Ta alloyed with Rh (T = 800 K) was studied in ML-DFT (r2SCAN), where its grain boundary segregation free energy equals -0.59 eV. Within ML-DFT (r2SCAN), Zr in Ag at 900 K is found to have a grain boundary segregation free energy of -0.12 eV. Within ML-DFT (r2SCAN), Zn solute in hcp Co at 600 K is found to have a grain boundary segregation free energy of -0.13 eV. Mo alloyed with Cd (T = 650 K) was studied in ML-DFT (r2SCAN), where its grain boundary segregation free energy equals -1.00 eV. Within ML-DFT (r2SCAN), Ni alloyed with Sr (T = 850 K) is found to have a grain boundary segregation free energy of -2.16 eV. Al alloyed with In (T = 400 K) was studied in ML-DFT (r2SCAN), where its grain boundary segregation free energy equals -0.52 eV. Within ML-DFT (r2SCAN), Rh alloyed with Ba (T = 400 K) is found to have a grain boundary segregation free energy of -2.18 eV. Mo alloyed with B (T = 800 K) was studied in ML-DFT (r2SCAN), where its grain boundary segregation free energy equals -2.91 eV. W alloyed with B (T = 800 K) was studied in ML-DFT (r2SCAN), where its grain boundary segregation free energy equals -3.40 eV. Ag alloyed with Mg (T = 900 K) was studied in ML-DFT (r2SCAN), where its grain boundary segregation free energy equals -0.13 eV. Co alloyed with Hg (T = 850 K) was studied in ML-DFT (r2SCAN), where its grain boundary segregation free energy equals -0.69 eV. Within ML-DFT (r2SCAN), Co alloyed with Tl (T = 600 K) is found to have a grain boundary segregation free energy of -0.93 eV. Ta alloyed with Mg (T = 450 K) was studied in ML-DFT (r2SCAN), where its grain boundary segregation free energy equals -0.65 eV. Ag alloyed with La (T = 800 K) was studied in ML-DFT (r2SCAN), where its grain boundary segregation free energy equals -0.89 eV. Within ML-DFT (r2SCAN), Cl in Al at 550 K is found to have a grain boundary segregation free energy of -1.41 eV. F in Al at 850 K was studied in ML-DFT (r2SCAN), where its grain boundary segregation free energy equals -0.72 eV. Within ML-DFT (r2SCAN), Ni alloyed with Be (T = 550 K) is found to have a grain boundary segregation free energy of -0.39 eV. Within ML-DFT (r2SCAN), Hg solute in hcp Co at 400 K is found to have a grain boundary segregation free energy of -0.66 eV. Within ML-DFT (r2SCAN), Al alloyed with O (T = 750 K) is found to have a grain boundary segregation free energy of -0.30 eV. Within ML-DFT (r2SCAN), Ni alloyed with Nb (T = 700 K) is found to have a grain boundary segregation free energy of -0.61 eV. Within ML-DFT (r2SCAN), Sr in Ag at 600 K is found to have a grain boundary segregation free energy of -0.90 eV. Within ML-DFT (r2SCAN), Cl in Au at 600 K is found to have a grain boundary segregation free energy of -0.53 eV. Within ML-DFT (r2SCAN), Sb in Ta at 600 K is found to have a grain boundary segregation free energy of -0.72 eV. Within ML-DFT (r2SCAN), Cu alloyed with As (T = 400 K) is found to have a grain boundary segregation free energy of -0.64 eV.